Approximate values from a learned model for materials that may not exist (not simulated directly)

When a Nb atom occupying a Zr lattice site (Nb_Zr) in rhombohedral S₂Zr (R-3m, no. 166) is calculated with ML-HSE06 (remark: further charges may be stable), the transition level above valence band (+1/0) is 1.02 eV. When an AgMg(110)/MgWO₄(−111) (wolframite type) stack is calculated with ML-r²SCAN+rVV10 with HSE06 band edges, the electron barrier is 0.47 eV. When the dilute limit of Sr doping in hexagonal Zr (P6₃/mmc, no. 194) is calculated with ML-r2SCAN, the heat of solution from its element is 1.94 eV. We ran ML-r²SCAN+rVV10 with HSE06 band edges on a film of Y₅Ge₃(10-10) on MgF₂(110) (remark: this method failed a lab check) and found that its electron barrier is 1.81 eV. We ran ML-r2SCAN on amorphous Ta38Si37Y25 oxynitride with 23% N (remark: a learned potential made the glass) and found that its predicted gap with tail states is 2.97 eV. We ran ML-r2SCAN on MgO–Y₂O₃–La₂O₃ glass (81 mol% MgO, 10.1 mol% Y₂O₃, 8.9 mol% La₂O₃) (remark: a learned potential made the glass) and found that its static dielectric constant is 15.0. When the (103) face of orthorhombic InSe (Pmmn, no. 59) is calculated with ML-RPBE, the adsorption energy of H by RPBE is 0.55 eV. When a CoSi/ZnTe(001) Schottky contact is calculated with ML-r2SCAN, the interface energy is 1.93 J/m². When LaY3Al8 (C2/c) is calculated with ML-r2SCAN, the bulk modulus is 78 GPa. When the Ge₀.₀₆₂₅Si₀.₉₃₇₅/Si₀.₂₁₈₇₅Ge₀.₇₅Sn₀.₀₃₁₂₅ heterojunction on Ge(110) is calculated with ML-HSE06 + spin-orbit coupling (remark: this method failed a lab check), the electron barrier from the first layer into the second is 0.43 eV. When Al₂O₃–SiO₂–Ta₂O₅–TiO₂ glass (39.2 mol% Al₂O₃, 41.5 mol% SiO₂, 14.6 mol% Ta₂O₅, 4.6 mol% TiO₂) is calculated with ML-r2SCAN (remark: a learned potential made the glass), the formation energy is -3.02 eV/atom. We ran ML-r²SCAN+rVV10 on triclinic OTe₂ (P1, no. 1) and found that its hole mass is 0.54 m_e.